# Properties predicted by machine learning for possibly hypothetical materials (not calculations)

Within ML-DFT (r2SCAN), InMoRh2 (No. 123) is found to have a DOS at the Fermi level of 0.51 per eV per atom.
SnCuMg2YbSr (No. 160) was studied in ML-DFT (r2SCAN), where its DOS at the Fermi level equals 0.6 per eV per atom.